orthorhombic NiRhPr3 (space group Fmmm) by ML-DFT-r2SCAN → plasma frequency 2.78 eV
orthorhombic InZr4BN6 (space group Pnma) by ML-DFT-r2SCAN → plasma frequency 2.87 eV
orthorhombic Sn6InSr2 (space group Immm) by ML-DFT-r2SCAN → plasma frequency 3.97 eV
rhombohedral Pt4Pd14Os5Al2 (space group R3m) by an ML model of the bands' velocities (r2SCAN, with PBEsol's spin-orbit correction) → plasma energy in r2SCAN 3.36 eV
Zn3Ni6Sn4As7 (space group I-42d) by ML-DFT-r2SCAN → plasma frequency 2.97 eV
orthorhombic Ga2Fe6B (space group Pmm2) by ML-DFT-r2SCAN → plasma frequency 3.71 eV
rhombohedral Sr6AuPt (space group R-3) by ML-r2SCAN+rVV10 → plasma frequency 2.44 eV
orthorhombic Cu2La3As2 (space group Immm) by ML-r2SCAN+rVV10 → plasma frequency 2.34 eV
orthorhombic MgCaBa2B6 (space group Cmce) by ML-DFT-r2SCAN → plasma frequency 2.62 eV
full-Heusler AlMnCo2 by ML-DFT-r2SCAN → plasma frequency 3.09 eV
rhombohedral FeTa3Zr2 (space group R-3m) by ML-DFT-r2SCAN → plasma frequency 3.30 eV
BaCa4Pd5 (space group P4/mmm) by ML-DFT-r2SCAN → plasma frequency 3.52 eV
tetragonal Hf2SmScN (space group P4/mmm) by ML-DFT-r2SCAN → plasma frequency 3.44 eV
Ba2La2YIn7Ag7 (space group P-4) by ML-DFT-r2SCAN → plasma frequency 2.75 eV
orthorhombic Zn5V (space group Cmmm) by ML-DFT-r2SCAN → plasma frequency 3.38 eV
TiRhPdSn (space group I-4m2) by ML-DFT-r2SCAN → plasma frequency 2.19 eV